These calculated values have been blurred a little, so none is exact.

According to approximate HSE06 hybrid DFT, the binding energy (positive if they attract) (between neutral defects) for the Al$_{Hf}$–Y$_{Zr}$ pair in HZO (HfZrO$_4$) (Pc, No. 7, an ordered alloy) (remark: the host may rearrange around Al_Hf–Y_Zr(0)) equals 1.6 eV.
Going by approximate HSE06 hybrid DFT, the segregation energy (from the interior of Si0.75Ge0.25) for Cu as an interstitial at the interface of Si on Si0.75Ge0.25(001) (1.66×10¹⁴ per cm²) (remark: the alloy is an ordered stand-in) should be -0.05 eV.
The predicted top of the highest hop in which the guest moves for diffusion of Al-site Ga via Al vacancies in θ-alumina (C2/m, No. 12, 3- charge state), using approximate HSE06 hybrid DFT, is 2.6 eV.
Note on the 2D heterostructure GaSe/SnS$_2$ (remark: this method failed a lab check: barrier for holes): hole barrier from the lower sheet into the upper with approximate r2SCAN+rVV10 with HSE06 band edges is about -0.95 eV.
Approximate HSE06 + spin-orbit coupling puts the hole barrier from the first layer into the second for MgS0.9375Se0.0625/ZnS0.8125Te0.1875 on GaAs(001) at -1.5 eV.
We report the approximate r2SCAN with HSE06 band edges hole barrier for LaGa2 on Si(111) (remark: this method failed its lab check) as about 0.31 eV.
What does approximate r2SCAN+rVV10 with HSE06 band edges give for the electron barrier from the lower sheet into the upper of the 2D heterostructure LaOBr/CdI$_2$? about 0.8 eV.
Question: For Si$_{0.5}$Ge$_{0.5}$ contacted by an amorphous Ti$_{0.50}$(Si,Ge)0.50 film incorporating boron on silicon site 2 (adjacent to 2 Ti, 3 Ge and 2 Si, sample 1), what is the segregation energy from the bulk in approximate r2SCAN (VASP, relaxed)? Answer: about -0.3 eV.
